Estimates from a network trained on simulations for materials that may not exist (not simulated directly):

Crystal & Symmetry & Method & Result \\
\hline
InS$_8$Zr$_4$ & R-3m & ML-r2SCAN meta-GGA & E$_{coh}$ 5.37 eV atom⁻¹ \\
As$_2$Ga$_2$HfIn$_4$ & Pnma & ML-DFT-LDA & electronic DOS g(E$_F$) 0.332 per eV per atom \\